compound & method & remark & mass density [g/cm^3] \\
\hline
amorphous Si5Ta65Se30 & ML-r²SCAN+rVV10 & a learned potential made the glass & 12.38 \\